Estimated by a model fitted to DFT

HfZrO4 (001) [P2_1] [ferroelectric hafnia (100)] on RbI (100) [Fm-3m] / ML-r2SCAN+rVV10 / W_sep: 0.5 J/m^2
Pb(001) on MgTiO3(10−14) (ilmenite structure) / ML-r2SCAN+rVV10 (remark: this method failed a lab check: a work of adhesion's change between two substrates) / W_sep: 0.4 J/m^2
Ag (001)/MgB-terminated MgB2 (10−14) (aluminium diboride type) interface / ML-r2SCAN+rVV10 (remark: this method has passed no lab check, and failed one on pairs that react) / W_sep: 2 J/m^2
Cu (111) [Fm-3m] on WSi2 (001) [I4/mmm] / ML-r2SCAN+rVV10 / W_sep: 3.4 J/m^2
SrTl (110) [Pm-3m] on SrZrO3 (010) [Pnma] / ML-r2SCAN+rVV10 (remark: this method failed a lab check: work of separation) / W_sep: 1.1 J/m^2
Pm-3m PaIr3(100) on P-6m2 WC(11-20) / ML-r2SCAN+rVV10 / W_sep: 4.8 J/m^2
Pm-3m Ti3AlN(110) on Fm-3m GeTe(100) / ML-r2SCAN+rVV10 (remark: this method failed a lab check: work of separation) / W_sep: 3.7 J/m^2
HoMg (110) [Pm-3m] on TiO2 (110) [P4_2/mnm] / ML-r2SCAN+rVV10 (remark: this method failed a lab check: work of separation) / W_sep: 2.9 J/m^2
Al2O3 (100) [C2/m] on Sr3As4 (110) [Fdd2] / ML-r2SCAN+rVV10 / W_sep: 0.5 J/m^2
CuAu (101)/Li3PO4 (010) (lithiophosphate type) interface / ML-r2SCAN+rVV10 (remark: this method failed a lab check: a work of adhesion's change between two substrates) / W_sep: 0.6 J/m^2
TiH2 (101) [I4/mmm] on HfSi (110) [Pnma] / ML-r2SCAN+rVV10 / W_sep: 2.1 J/m^2
Au (111) [Fm-3m] on Ni3Ge (111) [Pm-3m] / ML-r2SCAN+rVV10 / W_sep: 2.8 J/m^2
Sr3P2O8 (0001) [R-3m] on SmSF (001) [P4/nmm] / ML-r2SCAN+rVV10 / W_sep: 0.4 J/m^2
Cd (0001) [P6_3/mmc] on Ti2N (110) [P4_2/mnm] / ML-r2SCAN+rVV10 / W_sep: 2.6 J/m^2
Zr5Al3C (10-11) [P6_3/mcm] on ThN (111) [Fm-3m] / ML-r2SCAN+rVV10 / W_sep: 2.5 J/m^2
Rh2P (111) [Fm-3m] on TlInTe2 (110) [I4/mcm] / ML-r2SCAN+rVV10 (remark: this method failed a lab check: work of separation) / W_sep: 1.5 J/m^2